| crystal | functional | remark | eWF [eV] |
|---|---|---|---|
| AuPt/a-ZrO₂ | ML-DFT-r2SCAN | a learned potential made the glass; this method failed a lab check | 5.02 |